At the ML-r2SCAN+rVV10 level, the (100) surface of Cd2Ge2As3P (space group C2) (from the bulk band edges) shows an E_vac − E_VBM of 5.1 eV.

According to ML-r2SCAN with HSE06 band edges, the La3S4/InAlAs2 (110) interface (remark: this method failed a lab check) has a barrier height ΦBn of 0.4 eV.

According to ML-r2SCAN+D4, the (1 0 0) surface plane of TeO2(SeO3) (space group C2/c, monoclinic) has an E_vac − E_VBM of 7.7 eV.

According to ML-r2SCAN+rVV10, NbC (110) with a Pt (001) overlayer (remark: this method failed a lab check) has a work of interfacial separation per unit area of 4.7 J/m2.

According to ML-r²SCAN, AgGa5O8 (space group P-3) (at 300 K) has an isotopically pure κph of 3.2 W/m-K.

At the ML-r2SCAN+U level, Ta4CuNiO11 (space group P3, trigonal) shows a conduction-band effective mass of 3 m_0.

According to ML-r2SCAN+rVV10 with HSE06 band edges, the cubic GaAs (110)/perovskite LaRhO3 (100) heterojunction has a valence-band offset (film minus the substrate) of 1.0 eV.

According to an ML model of the study of adsorption in HSE06 (starting from r2SCAN's structures), the (0001) surface plane of Ti2CdC MAX phase has a ΔE_H* (HSE06) of -1.6 eV.

At the ML-r2SCAN+U level, Cr4V2O9 (space group P-3c1, trigonal) shows an incompressibility of 229 GPa.

At the ML-r2SCAN+rVV10 level, Na2As2H19C20O7 (space group C2/c) shows a conduction-band effective mass of 6 m_0.

According to ML-r2SCAN+rVV10 with HSE06 band edges, Ni incorporated on the W sublattice in WS2 (space group P6_3/mmc, hexagonal) (remark: further charges may be stable) has a (0/−1) CTL above the VBM of 0.7 eV.

At the ML-r²SCAN level, Rb2MoS4 (space group Pnma) shows an E_form of -1.2 eV/atom.

At the ML-r²SCAN level, a crystalline MoTa gate electrode on a-Al2O3, interfacial oxygen 7 nm⁻² (remark: a learned potential made the glass; this method failed a lab check) shows an effective work function (EWF) of 4.6 eV.

According to ML-r²SCAN, the (11-22) surface plane of Mo2PtC (space group P-3m1, trigonal) has a surface energy γ of 2.2 J/m2.

At the ML-r²SCAN level, Zr4S3 (space group R-3m, rhombohedral) shows an electrical resistivity at 300 K of 70 μΩ·cm.

At the ML-HSE06+D3 level, B32AsN31 (space group Imm2, orthorhombic) shows a predicted energy band gap of 3.6 eV.